SmAgO2 [R-3m, No. 166] by ML-r2SCAN, quasi-harmonic to first order → mean linear thermal expansion at 300 K by r2SCAN 3 10⁻⁶/K
CaC3O4 [R-3m, No. 166] by ML-r2SCAN, quasi-harmonic to first order → mean linear thermal expansion at 300 K by r2SCAN 12 10⁻⁶/K
LiRhGa2 [Cmcm, No. 63] by ML-r2SCAN, quasi-harmonic to first order → mean linear thermal expansion at 300 K by r2SCAN 17 10⁻⁶/K
Zr2Ti2Zn3Pt11 [P-1, No. 2] by ML-r2SCAN → mean linear thermal expansion at 300 K 10 ppm/K
Ac6V2Sn2CN11 [Cmcm, No. 63] by ML-r2SCAN, quasi-harmonic to first order → mean linear thermal expansion at 300 K by r2SCAN 9 10⁻⁶/K
La5Ni2B2 [Immm] by ML-r2SCAN, quasi-harmonic to first order → mean linear thermal expansion at 300 K by r2SCAN 10 10⁻⁶/K
Ag2CdGeS4 [R-3m, No. 166] by ML-r2SCAN+rVV10, quasi-harmonic to first order → mean linear thermal expansion at 300 K by r2SCAN 17 10⁻⁶/K
NdInGa2Ru2S12 [Cmc21, No. 36] by ML-r2SCAN, quasi-harmonic to first order → mean linear thermal expansion at 300 K by r2SCAN 9 10⁻⁶/K
Mg2SnS4 [I-42m, No. 121] by ML-r2SCAN+rVV10, quasi-harmonic to first order → mean linear thermal expansion at 300 K by r2SCAN 7 10⁻⁶/K
Ba2Cu5Be2Ta3 [C2/m, No. 12] by ML-r2SCAN, quasi-harmonic to first order → mean linear thermal expansion at 300 K by r2SCAN 11 10⁻⁶/K
PdP [Pnma] by ML-r2SCAN, quasi-harmonic to first order → mean linear thermal expansion at 300 K by r2SCAN 10 10⁻⁶/K
Rh2CoIn [I4/mmm, No. 139] by ML-r2SCAN → mean linear thermal expansion at 300 K 11 ppm/K
CuGeAsPd [R3m, No. 160] by ML-r2SCAN+rVV10, quasi-harmonic to first order → mean linear thermal expansion at 300 K by r2SCAN 11 10⁻⁶/K
CsLiGeBr4O [Pm, No. 6] by ML-r2SCAN+rVV10, quasi-harmonic to first order → mean linear thermal expansion at 300 K by r2SCAN 32 10⁻⁶/K
Sr4Si23 [P-3c1] by ML-r2SCAN, quasi-harmonic to first order → mean linear thermal expansion at 300 K by r2SCAN 10 10⁻⁶/K
Y3Mn6Al2B20 [P4/mmm, No. 123] by ML-r2SCAN, quasi-harmonic to first order → mean linear thermal expansion at 300 K by r2SCAN 7 10⁻⁶/K
Tb4TiGe3Cl4O12 [I-42d] by ML-r2SCAN, quasi-harmonic to first order → mean linear thermal expansion at 300 K by r2SCAN 6 10⁻⁶/K
CaEuF4 [I41/amd] by ML-r2SCAN, quasi-harmonic to first order → mean linear thermal expansion at 300 K by r2SCAN 19 10⁻⁶/K
Ti2Co4SiSnRh6 [Imm2, No. 44] by ML-r2SCAN → mean linear thermal expansion at 300 K 10 ppm/K
Mg2Cd4Ge3 [Immm, No. 71] by ML-r2SCAN, quasi-harmonic to first order → mean linear thermal expansion at 300 K by r2SCAN 22 10⁻⁶/K
Sr2Mn3O8 [R-3m, No. 166] by ML-r2SCAN, quasi-harmonic to first order → mean linear thermal expansion at 300 K by r2SCAN 6 10⁻⁶/K
MgWN2 [P63/mmc, No. 194] by ML-r2SCAN, quasi-harmonic to first order → mean linear thermal expansion at 300 K by r2SCAN 5 10⁻⁶/K
Tl3Zn4Cr3HgS11 [P212121] by ML-r2SCAN+rVV10, quasi-harmonic to first order → mean linear thermal expansion at 300 K by r2SCAN 11 10⁻⁶/K
Fe2Pd3 [C2/m] by ML-r2SCAN, quasi-harmonic to first order → mean linear thermal expansion at 300 K by r2SCAN 14 10⁻⁶/K
CuInMo2O8 [P-1, No. 2] by ML-r2SCAN → mean linear thermal expansion at 300 K 8 ppm/K
CuPt3Sn8 [Pm-3m] by ML-r2SCAN, quasi-harmonic to first order → mean linear thermal expansion at 300 K by r2SCAN 13 10⁻⁶/K
NbIr12Pt3 [P4/mmm, No. 123] by ML-r2SCAN → mean linear thermal expansion at 300 K 7 ppm/K
TiGe [P63/mmc, No. 194] by ML-r2SCAN+rVV10, quasi-harmonic to first order → mean linear thermal expansion at 300 K by r2SCAN 9 10⁻⁶/K
CsSb3O8 [Cm] by ML-r2SCAN, quasi-harmonic to first order → mean linear thermal expansion at 300 K by r2SCAN 5 10⁻⁶/K
ZrNb3Pd6 [P63/mcm, No. 193] by ML-r2SCAN → mean linear thermal expansion at 300 K 9 ppm/K
In2Al3As5 [P21/m, No. 11] by ML-r2SCAN → mean linear thermal expansion at 300 K 6 ppm/K
Nb6SnAs2C3 [P1, No. 1] by ML-r2SCAN, quasi-harmonic to first order → mean linear thermal expansion at 300 K by r2SCAN 7 10⁻⁶/K